Predictions of a model fitted to DFT.

a film of rhombohedral AgInO2 (01-12) on tetragonal ZrAl3 (001) was studied in ML-r²SCAN+rVV10 (remark: this method failed a lab check), where its work of separation W_sep equals 2.72 J/m^2.
Within ML-r²SCAN+rVV10, a film of tetragonal CoGa3 (001) on rhombohedral In6WO12 (11-20) (remark: this method failed a lab check) is found to have a work of separation W_sep of 1.87 J/m^2.
Within ML-r²SCAN+rVV10, a film of tetragonal CaHCl (001) on SiC (100) [F-43m] (remark: this method failed a lab check) is found to have a work of separation W_sep of 0.85 J/m^2.
a film of trigonal PtTe2 (0001) on tetragonal HgCdTe2 (100) [zincblende (110)] was studied in ML-r²SCAN+rVV10 (remark: this method failed a lab check), where its work of separation W_sep equals 0.27 J/m^2.
Within ML-r²SCAN+rVV10, a film of hexagonal TaSi2 (10-10) on orthorhombic ZrSi2 (010) (remark: this method failed a lab check) is found to have a work of separation W_sep of 3.93 J/m^2.
Within ML-r²SCAN+rVV10, a film of cubic HoAs (100) on cubic BaZrO3 (100) (remark: this method failed a lab check) is found to have a work of separation W_sep of 1.53 J/m^2.
P4/mmm TiAlN2(001) [rock salt (100)] on P-3m1 CaMg2As2(0001) was studied in ML-r²SCAN+rVV10 (remark: this method failed a lab check), where its work of separation W_sep equals 1.07 J/m^2.
I-42d CuBSe2(101) on P21/c Pb2O3(10-1) was studied in ML-r²SCAN+rVV10 (remark: this method failed a lab check), where its work of separation W_sep equals 1.19 J/m^2.
Within ML-r²SCAN+rVV10, a film of hexagonal Os (0001) on trigonal BaSb2O6 (11-20), lattice match 2 (remark: this method failed a lab check) is found to have a work of separation W_sep of 2.24 J/m^2.
a film of cubic CdF2 (111) on cubic HfIr3 (110) was studied in ML-r²SCAN+rVV10 (remark: this method failed a lab check), where its work of separation W_sep equals 1.79 J/m^2.
a film of triclinic Mg2V2O7 (001) on orthorhombic CsCuO (100) was studied in ML-r²SCAN+rVV10 (remark: this method failed a lab check), where its work of separation W_sep equals 0.69 J/m^2.
Within ML-r²SCAN+rVV10, a film of tetragonal MgGeP2 (001) on tetragonal Hf3Te2 (001) (remark: this method failed a lab check) is found to have a work of separation W_sep of 0.39 J/m^2.
a film of cubic VFeSb (110) on monoclinic Ca3WO6 (001) was studied in ML-r²SCAN+rVV10 (remark: this method failed a lab check), where its work of separation W_sep equals 1.66 J/m^2.
Within ML-r²SCAN+rVV10, a film of cubic Ar (100) on hexagonal NiSb (10-10), lattice match 2 (remark: this method failed a lab check) is found to have a work of separation W_sep of 0.15 J/m^2.
a film of trigonal MgCl2 (0001) on tetragonal VNi3 (112) was studied in ML-r²SCAN+rVV10 (remark: this method failed a lab check), where its work of separation W_sep equals 0.43 J/m^2.
Within ML-r²SCAN+rVV10, a film of cubic HfO2 (110) on cubic CoSi (110) (remark: this method failed a lab check) is found to have a work of separation W_sep of 1.65 J/m^2.